Zr2Co2Rh4B [#139] / ML-r2SCAN / bulk modulus B: 217 GPa
ZnCu4Bi2 [#141] / ML-r2SCAN+rVV10 / bulk modulus B: 81 GPa
TiVTe4 [#31] / ML-r2SCAN+U / bulk modulus B: 26.0 GPa
Ca3Al2Si4 [#12] / ML-r2SCAN / bulk modulus B: 61 GPa